Estimates for ideal, clean interfaces

At the surrogate r²SCAN+rVV10 level, tetragonal Ba<sub>2</sub>ZrO<sub>4</sub>(001) on orthorhombic Ba<sub>2</sub>ZnAs<sub>2</sub>(010) shows a work of separation W<sub>sep</sub> of 0.51 J/m^2.
At the surrogate r²SCAN+rVV10 level, R-3m Sb(01-15) on Fm-3m K2Pt(110) (remark: this method failed a lab check: work of separation) shows a work of separation W<sub>sep</sub> of 0.88 J/m^2.
According to surrogate r²SCAN+rVV10, fcc Co(110) on rhombohedral MoS<sub>2</sub>(0001) (remark: this method failed a lab check: work of separation) has a work of separation W<sub>sep</sub> of 1.26 J/m^2.
According to surrogate r²SCAN+rVV10, hexagonal Pd<sub>2</sub>Si(10-10) on cubic AcH<sub>2</sub>(111) has a work of separation W<sub>sep</sub> of 2.41 J/m^2.